Rb2KNp2O7 [No. 2]
functional: ML-r2SCAN+U
K0: 61 GPa

TaSi4MoRh [No. 62], (110) facet
functional: ML-r²SCAN
work function: 4.5 eV

Mn2Nb2V3Fe9Co14 [No. 166]
functional: ML-r²SCAN
predicted electronic band gap: 0.0 eV

Mg2CrV3O11 [No. 2]
functional: ML-r2SCAN+rVV10
ΔEf: -2.7 eV per atom

HfCu4Sn [No. 216]
functional: ML-DFT-LDA
elastic shear modulus: 56 GPa

LaBe3N3 [P63/mmc]
functional: ML-r²SCAN
electronic contribution to the dielectric constant from r2SCAN: 6.3

InP/Al0.3125Ga0.6875As0.875P0.125 on GaAs(001)
functional: ML-HSE06 with spin–orbit coupling
remark: this method failed a lab check
electron barrier from the first layer into the second layer: 0.5 eV

ZrSiMo4O16 [No. 2]
functional: ML-HSE
optical permittivity ε_opt: 4.1

NaYO2 [C2/c], Na on Y's site, in the growth that favours it most
functional: ML-r2SCAN with HSE06 band edges
remark: further charges may be stable
defect formation enthalpy with the Fermi energy at midgap: -0.8 eV

Gd(SO3)F [No. 11], (100) facet, from the bulk band edges
functional: ML-HSE
IP: 8.2 eV

Hg0.6875Cd0.3125Te/ZnSe on CdS0.1875Te0.8125(001)
functional: ML-HSE06 with spin–orbit coupling
remark: this method failed a lab check
hole barrier from the first layer into the second layer: 0.6 eV

IrAu gate on Al2O3
functional: ML-r²SCAN
remark: a learned potential made the glass; this method failed a lab check
effective workfunction Φ_eff: 5.0 eV

ThZr2F12 [C2/m]
functional: ML-r²SCAN
predicted electronic band gap: 6.5 eV

β-Al0.25Ga1.75O3/β-Al1.25In0.25Ga0.5O3 on β-AlGaO3(010)
functional: an ML model of a dielectric-dependent hybrid with spin–orbit coupling
remark: this method failed a lab check
electron barrier from the first layer into the second layer: 0.5 eV

V3Ir gate on Al2O3
functional: ML-r²SCAN
remark: a learned potential made the glass
ideal work of separation with unrelaxed surfaces: 2.7 J/m^2

LiCu3 [I4/mmm], (110) surface
functional: ML-r²SCAN
work function: 3.5 eV